Machine-learning estimates, not calculations

According to ML-predicted r2SCAN+rVV10, Fm-3m HfC(100) on I41/amd Sn(101) has a work of separation of 1.54 J/m².
At the ML-predicted r2SCAN+rVV10 level, BaPd(111) grown on MoC(11-20) shows a work of separation of 2.27 J/m².